# Approximate values from a learned model for known or invented materials

According to ML-r²SCAN, a dilute S impurity in Nb has an enthalpy of solution from the pure element of -0.95 eV.
According to ML-r²SCAN+U, Mg30PdFeO32 (space group P4/mmm) has a conduction-band effective mass of 12.1 m_0.
At the ML-r²SCAN level, a neutral copper vacancy defect (Vac_Cu) in ZrCu2Ga (space group Fm-3m) (copper chemical potential at its upper limit) shows a defect formation enthalpy ΔHf of 0.19 eV.
According to ML-r²SCAN+rVV10 with HSE06 band edges, interstitial titanium (Ti_i) in NbS3 (space group P-1) (at the defect's most favorable μ limit) (remark: further charges may be stable) has a formation energy (EF = Eg/2) of 2.08 eV.
According to ML-r²SCAN, Sc6CuZn3 (space group P21/m) has an incompressibility of 76 GPa.
According to ML-r²SCAN, AlN (000-1) covered by Ca5Sb3 has a specific interfacial energy of 1.70 J/m^2.
At the ML-r²SCAN level, Ca2In13 (space group P-1) shows a shear elastic modulus of 9.6 GPa.
According to ML-r²SCAN, Zr7ScZn3Au21C4 (space group C2/m) has an enthalpy of formation of -0.49 eV atom⁻¹.
At the ML-r²SCAN+rVV10 level, a rhombohedral CdCl2 (0001)/zircon-type ZrSiO4 (100) junction (remark: this method failed a lab check) shows a work per unit area to separate the interface into two free surfaces of 0.28 J/m^2.
According to ML-r²SCAN, the (201) surface of SiNi2Ru4Rh (space group Pbam) has a work function Φ of 4.93 eV.
According to ML-r²SCAN+rVV10 with HSE06 band edges, I4/mmm MoSi2(101) on P-4m2 Ga2AsP(100) [zincblende (110)], fit 3 (remark: this method failed a lab check) has a Schottky barrier to the conduction band of 0.85 eV.
At the ML-r²SCAN+rVV10 with HSE06 band edges level, carbon on the selenium site (C_Se) in CuInGa4Se8 (space group P-42m) (remark: further charges may be stable) shows a (0/-1) thermodynamic transition level above the valence band edge of 0.65 eV.